{"formula": "ScLiO₂", "sg": "I4̄2d", "case": "vanadium-on-Li substitution", "xc": "ML-HSE06", "remark": "further charges may be stable", "transition level above valence band (+1/0) [eV]": 4.8}
{"formula": "MgF₂", "sg": "C2/m", "case": "O_{F}", "xc": "ML-r2SCAN with HSE06 band edges", "remark": "further charges may be stable", "transition level above valence band (+1/0) [eV]": 1.5}
{"formula": "Ca6Sb2AsP", "sg": "P21/c", "case": "Mo on Sb's site", "xc": "ML-r2SCAN+rVV10 with HSE06 band edges", "remark": "further charges may be stable", "transition level above valence band (+1/0) [eV]": 0.6}
{"formula": "VScO₄", "sg": "I4₁/amd", "case": "Hᵢ", "xc": "ML-DD-RSH-CAM", "remark": "further charges may be stable", "transition level above valence band (+1/0) [eV]": 3.1}
{"formula": "PdAsO₄", "sg": "C2/m", "case": "As_{Pd}", "xc": "ML-HSE06", "remark": "further charges may be stable", "transition level above valence band (+1/0) [eV]": 1.6}
{"formula": "Bi₂AgSe₃Cl", "sg": "P2₁/m", "case": "Cl_{Se}", "xc": "ML-r2SCAN+rVV10 with HSE06 band edges", "remark": "further charges may be stable", "transition level above valence band (+1/0) [eV]": 1.1}
{"formula": "ZnLiNaS₂", "sg": "Fmm2", "case": "Na_{Li}", "xc": "ML-HSE06", "remark": "further charges may be stable", "transition level above valence band (+1/0) [eV]": 0.2}
{"formula": "BeMg₃Te₄", "sg": "P4̄3m", "case": "Mgᵢ", "xc": "ML-r2SCAN with HSE06 band edges", "remark": "further charges may be stable", "transition level above valence band (+1/0) [eV]": 2.6}